Surrogate-model predictions (not simulated directly):

| Compound | Symmetry | Case | Method | Remark | Result |
|---|---|---|---|---|---|
| SbAsPb6I3Cl3F14 | Cm, #8 | - | ML-optB86b-vdW | - | estimated E_gap 2.01 eV |
| Y(0001) contact to 1L WSSe (Se side down) | - | - | ML-r²SCAN+rVV10 with HSE06 band edges | this method failed a lab check | Ec − EF at the interface 0.64 eV |
| a-(SiO2)0.964(La2O3)0.036 | - | - | ML-r²SCAN+rVV10 | a learned potential made the glass | elastic modulus 65 GPa |
| β-Al0.25In0.25Ga1.5O3/β-AlGaO3 heterojunction, coherently strained to (001)-oriented β-Al0.5In0.25Ga1.25O3 | - | - | an ML model of a dielectric-dependent hybrid+SOC | this method failed a lab check | conduction band offset ΔEc (positive if lower in β-Al0.25In0.25Ga1.5O3) 0.85 eV |
| In0.125Ga0.875As0.6875P0.3125/Al0.3125Ga0.6875As0.625P0.375 heterojunction, coherently strained to (110)-oriented GaAs | - | - | ML-HSE06+SOC | this method failed a lab check | valence band offset ΔEv (positive if lower in Al0.3125Ga0.6875As0.625P0.375) 0.19 eV |
| a-(Al2O3)0.467(P2O5)0.2(CaO)0.333 | - | - | ML-DFT (r2SCAN) | a learned potential made the glass | ε(0) 7.5 |
| SrZnO2(001)/ZnF2(101) stack | - | - | ML-r²SCAN+rVV10 with HSE06 band edges | - | valence band offset ΔEv (positive if lower in ZnF2) 2.09 eV |
| Mg4Ti6O4N5 | Cmmm, #65 | - | ML-DFT (r2SCAN) | - | ΔEf -2.23 eV per atom |
| face-centered cubic palladium | - | dilute solid solution of manganese | ML-DFT (r2SCAN) | - | enthalpy of solution from the pure element -1.64 eV |
| MnVSe3F | C2/m, #12 | - | ML-r²SCAN+rVV10 | - | estimated E_gap 0.00 eV |
| β-Al1.5In0.25Ga0.25O3/β-Al0.75In0.5Ga0.75O3 heterojunction, coherently strained to (010)-oriented β-Al0.75Ga1.25O3 | - | - | an ML model of a dielectric-dependent hybrid+SOC | this method failed a lab check | valence band offset ΔEv (positive if lower in β-Al0.75In0.5Ga0.75O3) -0.28 eV |
| crystalline Nb3Ru on amorphous ZrO2 | - | - | ML-DFT (r2SCAN) | a learned potential made the glass | ideal work of separation with unrelaxed surfaces 3.33 J m-2 |
| CaNi4P2 | P42/mnm, #136 | - | ML-DFT (r2SCAN) | - | bulk resistivity at room temperature 33.5 μΩ cm |
| amorphous SiO2/HfO2 with a dipole layer of Ra oxide (3.6×10¹⁴ cations/cm²) | - | - | ML-DFT (r2SCAN) | a learned potential made the glass; this method failed a lab check; the HfO2 is largely crystalline | gate threshold voltage shift -1.120 V |
| LaSc0.25Lu0.75O3/BiAlO3 heterojunction, coherently strained to (001)-oriented KTaO3 | - | - | an ML model of a dielectric-dependent hybrid+SOC | this method failed a lab check | conduction band offset ΔEc (positive if lower in LaSc0.25Lu0.75O3) -3.43 eV |
| CoPd9Cu2 | P-1, #2 | (11-2) surface plane | ML-DFT (r2SCAN) | - | E_surf 1.54 J m-2 |